Surrogate-model predictions

- polar orthorhombic HfO2, substitutional Re on the Hf site paired with F occupying one O site at nearest-neighbour distance: surrogate HSE06 (remark: shallow levels aren't counted) position of the -4/-6 level above the VBM 5.89 eV
- alpha-quartz SiO2 (space group P3221), 1NN complex of Na at an interstitial site with a single Si vacancy: ML-predicted HSE06 (remark: shallow levels aren't counted) thermodynamic +1/0 level above the valence band 2.14 eV
- wurtzite AlN (space group P63mc), Fe in place of one Al atom next to a N_i interstitial: estimated HSE06 (remark: shallow levels aren't counted) transition level above valence band (+2/+1) 0.51 eV